This document contains no calculations or measurements, only machine-learned estimates of what each named method would give. Some random noise has been added.

In ML-predicted r2SCAN, the segregation energy (best interface site versus semiconductor bulk, negative values favour pile-up) associated with substitutional Ga on the Si site at the interface of YRh2 (relaxed from COD 1537870) on Si(001) (remark: an idealized interface) is -1.6 eV.
Result for the vanadium interstitial as a nearest neighbour of the Sc_Si substitutional defect in orthorhombic Si2N2O (remark: all defects neutral), ML-predicted HSE06 level, defect-pair binding energy: 6.1 eV.
Method: ML-predicted HSE06; property: neutral-pair binding energy (positive when the pair is more stable than its separate neutral parts); structure: the nearest-neighbour configuration of Si on the O sublattice and an extra O atom between lattice sites in rutile TiO2; value: 5.25 eV.
Using ML-predicted r2SCAN, we find that the segregation energy (negative when the best interface site is more stable than a site inside the semiconductor) for the Nb interstitial placed at the amorphous SiO1.22N0.52-on-Si(001) interface (remark: an idealized interface; a learned potential made the glass) is -0.23 eV.
If you need the pair binding strength (energy by which the neutral pair lies below its separate neutral constituents) for La occupying one Si site directly beside the B_Si substitutional defect in Si (Fd-3m), ML-predicted HSE06 gives 0.80 eV.
What does ML-predicted HSE06 give for the pair stabilization energy (energy saved by combining two neutral defects into a neutral complex) of one Te atom in place of a host S atom next to a single Zn interstitial in ZnS? 0.5 eV.
If you need the binding energy (drop in energy from two distant neutral defects to one neutral pair) for Ge with interstitial C sitting right next to a single Ta interstitial, ML-predicted HSE06 gives 2.3 eV.
The ML-predicted HSE06 value of the binding energy (drop in energy from two distant neutral defects to one neutral pair) for an extra Fe atom between lattice sites immediately neighbouring Ru substituting for Ge in rutile GeO2 is 3.1 eV.
For the segregation energy (final minus initial energy as the dopant leaves the semiconductor interior for the best interface site) of the NbSi2/SiGe(001) heterointerface hosting a single Ti interstitial (remark: an idealized interface), ML-predicted r2SCAN yields -2.3 eV.
ML-predicted HSE06 | Ni at an interstitial site immediately neighbouring Zr substituting for Si in silicon | binding energy (separated minus paired, all defects neutral) | 2.0 eV
Q: What is the ML-predicted HSE06 cumulative binding energy for a cluster of two As and two Ga substituted next to a vacancy in Ge (remark: all defects neutral)? A: 4.2 eV.
With ML-predicted r2SCAN, the dopant segregation energy (positive if the dopant prefers the semiconductor interior to every interface site) for a single Mn interstitial located at the Si(001)/CaGe (CrB type) boundary (remark: an idealized interface) is -1.26 eV.
What does ML-predicted HSE06 give for the neutral-pair binding energy (positive when the pair is more stable than its separate neutral parts) of a pair of adjacent defects in ZnTe (F-43m) comprising Pt on the Zn sublattice and interstitial Mo? 1.9 eV.
The ML-predicted r2SCAN+rVV10 number for the work of separation after relaxation of La(111) on Ti-ended aluminium diboride-type TiB2(0001) with N impurities at 1.4e15 cm⁻² trapped beneath the film (remark: this method has passed no lab check, and failed one on pairs that react) is 4.6 J/m2.
The defect-pair binding energy (all species neutral, positive for attraction) that ML-predicted HSE06 assigns to a defect pair in SiC (F-43m) with Ru on the Si sublattice next to the Ta_i defect is 4.07 eV.
